Surrogate-model predictions for materials that may not exist (not calculations)

## amorphous Al₀.₅₃Sr₀.₃₁In₀.₁₆Ox
ML-r²SCAN+rVV10 results
remark: a learned potential made the glass
Young's modulus of elasticity: 88 GPa

## amorphous Si-Al-O-N (cation ratio Si:Al = 94:6, N/(N+O) = 0.35)
ML-r²SCAN+rVV10 results
remark: a learned potential made the glass
Young's modulus of elasticity: 131 GPa

## amorphous Si86Co14 oxynitride with 62% N
ML-r²SCAN+rVV10 results
remark: a learned potential made the glass
Young's modulus of elasticity: 181 GPa

## amorphous Al–W (52 at.% Al and 48 at.% W)
ML-r2SCAN meta-GGA results
remark: a learned potential made the glass; the modulus is about 15% above a fully relaxed glass's
Young's modulus of elasticity: 179 GPa